Formula; Symmetry; Method; Shear modulus G [GPa]
Cr3Fe5Pt; R3, rhombohedral; ML-r2SCAN; 85